Machine-learning estimates, not calculations

Task: estimate the ML-HSE06 result for vacancy-mediated calcium diffusion on the gallium sublattice in GaSb (charge state -4).
Answer: migration barrier 2.18 eV

Q: What does surrogate HSE06 give for Zr migration by the interstitial mechanism in ZnO (space group P63mc) (wurtzite, charge +2)?
A: The migration barrier is 1.18 eV.

Q: What does ML-estimated HSE06 give for interstitial bismuth (Biᵢ) diffusion in cubic SiC (space group F4̄3m) (3C, charge state +1)?
A: The migration barrier is 2.35 eV.

Q: What does estimated r2SCAN give for interstitial molybdenum (Moᵢ) diffusion in cubic Cu₂O (space group Pn3̄m) (cuprite, charge state +2)?
A: The migration barrier is 0.76 eV.

Q: What does ML-predicted r2SCAN give for interstitial arsenic (Asᵢ) diffusion in ZnSe (charge state -1)?
A: The migration barrier is 0.7 eV.

Q: What does ML-estimated r2SCAN give for interstitial hafnium (Hfᵢ) diffusion in tetragonal SnO (space group P4/nmm) (tetragonal, charge state +2)?
A: The migration barrier is 1.24 eV.

Task: estimate the estimated r2SCAN result for vacancy-mediated lithium diffusion on the silicon sublattice in Si (charge state +1).
Answer: migration barrier 1.37 eV

Q: What does surrogate r2SCAN give for interstitial molybdenum (Moᵢ) diffusion in tetragonal SnO₂ (space group P4₂/mnm) (rutile, charge state +1)?
A: The migration barrier is 0.99 eV.